At the ML-r²SCAN+rVV10 level, C9H11Cl2NO2 (P-1, No. 2) shows a hole mass of 8.6 m_e.
At the ML-r²SCAN+rVV10 level, C9H17B10NO (P-1, No. 2) shows a hole mass of 15.1 m_e.
At the ML-r²SCAN+U level, Na4Mn7(PO4)6 (Cm) shows a hole mass of 9.0 m_e.
At the ML-HSE06 with spin-orbit coupling where it matters, averaged at 300 K, over all directions level, Be1 Ca1 H1 N1 (P4/nmm, No. 129) shows a mean hole mass in HSE06 of 0.87 mₑ.